Machine-learning estimates, not calculations

* zircon-type hafnium silicate, Al replacing Si next to Ag replacing Hf: ML-predicted HSE06 hybrid DFT (remark: shallow levels aren't counted) trap level E_t − E_v (3-/4-) 2.74 eV